ML-DFT (r2SCAN) gives Hf<sub>2</sub>Ga (P6<sub>3</sub>/mmc, no. 194) a shear modulus G of 66 GPa.

ML-DFT (r2SCAN) predicts that Sc<sub>2</sub>SiTe (Cmcm, no. 63) has a K<sub>0</sub> of 74 GPa.

ML-DFT (r2SCAN) predicts that ScPtAl (Pnma, no. 62) has a room-temperature resistivity of 31.2 μΩ·cm.

ML-DFT (r2SCAN) predicts that amorphous Se<sub>70</sub>Ge<sub>17</sub>Sb<sub>13</sub> (remark: a learned potential made the glass) has a low-frequency dielectric constant of 11.8.

ML-r2SCAN+rVV10 gives monolayer WSi2N4 on TaS2 an unrelaxed W<sub>sep</sub> of 0.33 J m⁻².

ML-DFT (r2SCAN) predicts that ZrZn<sub>2</sub>/GaN(0001) has a specific interfacial energy of -0.40 J m⁻².

ML-r2SCAN+rVV10 gives amorphous Hf61Al23La16 oxide (remark: a learned potential made the glass) a mass density of 7.75 g cm⁻³.

ML-r2SCAN+rVV10 gives a bilayer of Cd<sub>2</sub>Ga<sub>2</sub>Te<sub>5</sub> (remark: this method failed a lab check) a work of adhesion (W<sub>ad</sub>) of 0.265 J m⁻².

ML-r2SCAN+U predicts that MgFeGaO<sub>4</sub> (Cmcm, no. 63) (remark: without LO-TO splitting) has a highest-frequency Γ mode without LO–TO splitting of 743 cm^-1.

ML-HSE06 with spin-orbit coupling where it matters, averaged at 300 K predicts that Tl<sub>2</sub>CdBr<sub>3</sub>F (Immm, no. 71) (carriers: holes) has an avg. m<sub>h</sub>* at the HSE06 level of 0.90 m_0.

ML-DFT (r2SCAN) gives Ba<sub>4</sub>YBi<sub>2</sub>NbO<sub>12</sub> (P2/m, no. 10) a shear modulus G of 66 GPa.

ML-r2SCAN+rVV10 predicts that Y<sub>3</sub>SiO (Pm-3m, no. 221) has a shear modulus G of 41.1 GPa.

ML-RPBE gives a (111)-oriented surface of Sc<sub>3</sub>TlH (Pm-3m, no. 221) an OH adsorption energy using the revised PBE functional of Hammer, Hansen and Nørskov of -2.31 eV.

ML-DFT (r2SCAN) predicts that a (1-11)-oriented surface of Cu<sub>3</sub>V<sub>2</sub>O<sub>8</sub> (P-1, no. 2) (from the bulk band edges) has an ionization potential of 6.80 eV.

ML-r2SCAN+rVV10 gives ScCdSn (P-62c, no. 190) a K<sub>0</sub> of 73 GPa.

ML-DFT (r2SCAN) gives crystalline Mg3Nb on amorphous HfO2 with 2 O/nm² between them (remark: a learned potential made the glass; this method failed a lab check) an effective workfunction Φ<sub>eff</sub> of 3.46 eV.

ML-r2SCAN with HSE06 band edges gives Fe<sub>3</sub>Ge/Si(111), with Ti segregation (remark: this method failed a lab check) a Schottky barrier to the conduction band of 0.40 eV.

ML-r2SCAN+D4 predicts that Na<sub>4</sub>In<sub>3</sub>AlS<sub>8</sub> (R-3m, no. 166) has an estimated E<sub>gap</sub> of 2.19 eV.

ML-DFT (r2SCAN) gives BaLuYTiO6 (Pc) a total (electronic + ionic) dielectric constant of 35.1.

ML-HSE06 with spin-orbit coupling where it matters, averaged at 300 K predicts that CdSiN2 (P41212) (carriers: holes) has an avg. m<sub>h</sub>* at the HSE06 level of 1.35 m_0.

ML-DFT (r2SCAN) gives Be<sub>2</sub>CrTaO<sub>6</sub> (P6<sub>3</sub>/mmc, no. 194) (remark: without LO-TO splitting) a highest-frequency Γ mode without LO–TO splitting of 969 cm^-1.

ML-DFT (r2SCAN) gives a (201)-oriented surface of La<sub>3</sub>Ga<sub>4</sub>Si<sub>2</sub> (C2/m, no. 12) an E<sub>vac</sub> − E<sub>F</sub> of 3.62 eV.

ML-DFT (r2SCAN) predicts that Lu<sub>8</sub>Sc<sub>7</sub>AlCu<sub>2</sub>Au<sub>14</sub>S<sub>32</sub> (P-1, no. 2) has a shear modulus G of 21.8 GPa.

ML-DFT (r2SCAN) gives Er<sub>8</sub>SnTe<sub>7</sub>O<sub>24</sub>F<sub>8</sub> (P2<sub>1</sub>/c, no. 14) a m<sub>h</sub> of 4.4 m_0.

ML-hybrid DFT (HSE06) predicts that Rb<sub>2</sub>KNi<sub>2</sub>F<sub>7</sub> (I4/mmm, no. 139) has a high-frequency dielectric constant ε<sub>∞</sub> of 2.22.

ML-PBEsol+U predicts that Ca3ZnO4 (Cm) has a total (electronic + ionic) dielectric constant of 9.4.

ML-DFT (r2SCAN) gives Al<sub>4</sub>RuGe (P4/nmm, no. 129) an estimated E<sub>gap</sub> of 0.00 eV.

ML-r2SCAN+rVV10 gives monolayer phosphorene on Re(0001) an unrelaxed W<sub>sep</sub> of 3.81 J m⁻².

ML-r2SCAN with HSE06 band edges gives VIr<sub>3</sub>/InAlAs<sub>2</sub>(110) (remark: this method failed a lab check) a Schottky barrier to the conduction band of 0.48 eV.

ML-hybrid DFT (HSE06) gives a (012)-oriented surface of GaAlCl<sub>4</sub> (Pnma, no. 62) (from the bulk band edges) an ionization potential of 7.82 eV.

ML-DFT (r2SCAN) predicts that amorphous ZnO-Ga<sub>2</sub>O<sub>3</sub>-SnO<sub>2</sub> (molar ratio 64.4:13:22.6) (remark: a learned potential made the glass) has a low-frequency dielectric constant of 13.4.

ML-r2SCAN+rVV10 with HSE06 band edges predicts that tetragonal Ca<sub>4</sub>Sb<sub>2</sub>O(001)/tetragonal Na<sub>2</sub>HgO<sub>2</sub>(110) has a VBO (film − the substrate) of 2.90 eV.